{"compound": "ScGe on Si(111)", "method": "ML-r2SCAN with HSE06 band edges", "remark": "this method failed a lab check", "electron barrier [eV]": 0.3}
{"compound": "NaCa10V3N12", "space_group": "P2_1", "method": "ML-r²SCAN", "estimated band gap [eV]": 2.3}
{"compound": "Cmcm LaRh(010) on Fm-3m LiBr(100), fit 2", "method": "ML-r2SCAN+rVV10 with HSE06 band edges", "remark": "this method failed a lab check", "electron barrier [eV]": 1.9}
{"compound": "KPrBr4", "space_group": "P4/nbm", "system": "(101) surface, from the bulk band edges", "method": "ML-r2SCAN+rVV10", "remark": "4f levels left out", "ionization potential [eV]": 7.0}
{"compound": "ZnPt3O8", "space_group": "R-3m", "method": "ML-r2SCAN+rVV10", "formation energy [eV per atom]": -0.6}
{"compound": "Sc5Sn3 on Si(111), with S segregation", "method": "ML-r2SCAN with HSE06 band edges", "remark": "this method failed a lab check", "electron barrier [eV]": 0.3}
{"compound": "Zr4Ti2In2Se11", "space_group": "P42/nnm", "method": "ML-r²SCAN", "estimated band gap [eV]": 0.0}
{"compound": "Ag2MgGeO4", "space_group": "I-4", "system": "substitutional Al impurity at the Mg site", "method": "ML-HSE06", "remark": "further charges may be stable", "transition level above valence band (+1/0) [eV]": 2.0}